## K2Au3Nb4O8 (space group P6/mmm)
ML-DFT-r2SCAN results
bulk modulus B: 152 GPa